Neural-network predictions for possibly hypothetical materials.

Within ML-r2SCAN with HSE06's shift, non-crystalline Ti₀.₇₉Si₀.₁₁La₀.₁O₁.₉₅ (remark: a learned potential made the glass; this method failed a lab check) is found to have a refractive index (633 nm) of 2.262. Within ML-r2SCAN with HSE06's shift, non-crystalline Lu₀.₉Si₀.₁O₁.₅₅ (remark: a learned potential made the glass; this method failed a lab check) is found to have a refractive index (633 nm) of 1.946. non-crystalline Ga₀.₆Al₀.₂₈Zr₀.₁₂O₁.₅₆ was studied in ML-r2SCAN with HSE06's shift (remark: a learned potential made the glass; this method failed a lab check), where its refractive index (633 nm) equals 1.865. amorphous Sn55Ni25Ge20 oxide was studied in ML-r2SCAN with HSE06's shift (remark: a learned potential made the glass; this method failed a lab check), where its refractive index (633 nm) equals 2.014. Within ML-r2SCAN with HSE06's shift, non-crystalline Y₀.₅₇Hf₀.₂₃Nb₀.₂O₁.₈₁ (remark: a learned potential made the glass; this method failed a lab check) is found to have a refractive index (633 nm) of 2.075. Within ML-r2SCAN with HSE06's shift, non-crystalline K₀.₆₉Hf₀.₂₇Ge₀.₀₄O₀.₉₆ (remark: a learned potential made the glass; this method failed a lab check) is found to have a refractive index (633 nm) of 1.755. non-crystalline Si-H (34 at.% H, balance Si, 1.797 g/cc) was studied in ML-r2SCAN with HSE06's shift (remark: a learned potential made the glass; this method failed a lab check), where its refractive index (633 nm) equals 3.21. non-crystalline Si₀.₃Sc₀.₂₇Al₀.₂₃Sr₀.₂O₁.₅₅ was studied in ML-r2SCAN with HSE06's shift (remark: a learned potential made the glass; this method failed a lab check), where its refractive index (633 nm) equals 1.721.